RhCu6Zn (P-6m2)
functional: ML-r2SCAN meta-GGA
plasma frequency ωp: 4.78 eV

Y7Mg2Ga2Rh4 (P2)
functional: ML-r2SCAN meta-GGA
plasma frequency ωp: 2.07 eV

CuAgZn2 (I-4m2)
functional: ML-r2SCAN meta-GGA
plasma frequency ωp: 8.84 eV

CeNiGa (Pnma)
functional: ML-r2SCAN meta-GGA
plasma frequency ωp: 1.90 eV

Sr6Al2TcSnIr (Pm)
functional: ML-r2SCAN meta-GGA
plasma frequency ωp: 1.78 eV

Mn3As (Pm-3m)
functional: ML-r2SCAN meta-GGA
plasma frequency ωp: 3.59 eV

Sr2Y3S6 (C2/m)
functional: ML-r²SCAN+rVV10
plasma frequency ωp: 2.78 eV

Cu2Ga3 (P-3m1)
functional: ML-r2SCAN meta-GGA
plasma frequency ωp: 7.44 eV

HoSnGe (Cmcm)
functional: ML-r2SCAN meta-GGA
plasma frequency ωp: 5.38 eV

Hf3Ta2Co11NiW (Cmmm)
functional: ML-r2SCAN meta-GGA
plasma frequency ωp: 2.28 eV

CuScHfSe4 (Imma)
functional: ML-r2SCAN meta-GGA
plasma frequency ωp: 0.50 eV

full-Heusler Rh2HfIn
functional: ML-r2SCAN meta-GGA
plasma frequency ωp: 4.54 eV

Er2Ir4GaSn3 (P-4m2)
functional: ML-r2SCAN meta-GGA
plasma frequency ωp: 3.77 eV

Ba6MgIr (R3m)
functional: ML-r2SCAN meta-GGA
plasma frequency ωp: 1.48 eV

PmUSn3 (P4/nmm)
functional: ML-r2SCAN meta-GGA
plasma frequency ωp: 2.96 eV

ZrTi2C3 (P-3m1)
functional: ML-r2SCAN meta-GGA
unscreened plasma frequency ωp from the r²SCAN functional: 3.73 eV

Ti4Ta2GaMo2 (P-1)
functional: ML-r2SCAN meta-GGA
plasma frequency ωp: 2.87 eV

Ag2Se (disilver selenide) (C2/m)
functional: ML-r2SCAN meta-GGA
plasma frequency ωp: 1.50 eV

SrMg2Al (Cmcm)
functional: ML-r2SCAN meta-GGA
plasma frequency ωp: 3.64 eV

In4Ni3Ge2Ru3 (P-31m)
functional: ML-r2SCAN meta-GGA
plasma frequency ωp: 4.03 eV

Pd2Ga3Ge (P-4m2)
functional: ML-r2SCAN meta-GGA
plasma frequency ωp: 7.00 eV

Zn2CdSi4Ge2As9 (P-31m)
functional: ML-r2SCAN meta-GGA
plasma frequency ωp: 2.03 eV

YNb2Fe2 (I4/mmm)
functional: ML-r2SCAN meta-GGA
plasma frequency ωp: 3.50 eV

La3ZrGe2Si2 (P3m1)
functional: ML-r2SCAN meta-GGA
plasma frequency ωp: 2.53 eV